ML estimates for known or invented materials (not calculations).

When Cu18Cd12Th2Hf3O40 (P21, #4) is calculated with ML-r²SCAN+U, the largest phonon frequency in the Brillouin zone is 690 cm^-1.
When MgMnSnO4 (Imma) is calculated with ML-r²SCAN+U, the largest phonon frequency in the Brillouin zone is 673 cm^-1.